# Output of a DFT surrogate

* CaNiGeN in P4/nmm: ML-r2SCAN (remark: without LO-TO splitting) top zone-centre optical mode 686 cm-1
* MnW7Si16O48 in C2: ML-r²SCAN+U (remark: without LO-TO splitting) top zone-centre optical mode 1226 cm-1
* Sr2B6O11 in P2/c: ML-r²SCAN+rVV10 (remark: without LO-TO splitting) top zone-centre optical mode 1508 cm-1
* Y-Cu-In compound YCuIn in Cmmm: ML-r2SCAN (remark: without LO-TO splitting) top zone-centre optical mode 191 cm-1
* BaWO4 (barium tungsten oxide) in I41/a: ML-r2SCAN (remark: without LO-TO splitting) top zone-centre optical mode 931 cm-1
* SiPN3 in P21: ML-r2SCAN (remark: without LO-TO splitting) top zone-centre optical mode 1286 cm-1
* Y2CuP2O in C2/m: ML-r2SCAN (remark: without LO-TO splitting) top zone-centre optical mode 489 cm-1
* SrLa2Si2Au2Se8 in P21/c: ML-r²SCAN+rVV10 (remark: without LO-TO splitting) top zone-centre optical mode 472 cm-1
* TiGe6NbMoF24 in P-1: ML-r²SCAN+U (remark: without LO-TO splitting) top zone-centre optical mode 671 cm-1
* nickel vanadium oxide Ni4V2O9 in P21: ML-r2SCAN (remark: without LO-TO splitting) top zone-centre optical mode 828 cm-1
* NaSrHfSbO6 in F-43m: ML-r2SCAN (remark: without LO-TO splitting) top zone-centre optical mode 867 cm-1
* rubidium tin sulfide Rb2SnS3 in Cmc21: ML-r2SCAN (remark: without LO-TO splitting) top zone-centre optical mode 380 cm-1
* K2Na2RuO4 in I4122: ML-PBE0 (remark: without LO-TO splitting) top zone-centre optical mode 714 cm-1
* silver zinc fluoride Ag6ZnF8 in R-3: ML-r2SCAN (remark: without LO-TO splitting) top zone-centre optical mode 398 cm-1
* CrFe3Si4 in Im-3m: ML-r2SCAN (remark: without LO-TO splitting) top zone-centre optical mode 428 cm-1
* yttrium magnesium telluride Y2MgTe4 in P422: ML-r²SCAN+rVV10 (remark: without LO-TO splitting) top zone-centre optical mode 244 cm-1